ML estimates for real and hypothetical materials.

| crystal | method | result |
|---|---|---|
| Fm-3m SrO(100) on Pn-3m Cu2O(110) | ML-r²SCAN+rVV10 with HSE06 band edges | VBO (SrO − Cu2O) -1.50 eV |
| trigonal CaZn2P2(10-11)/orthorhombic Ag3PSe4(110) heterointerface | ML-r²SCAN+rVV10 with HSE06 band edges | VBO (CaZn2P2 − Ag3PSe4) 0.94 eV |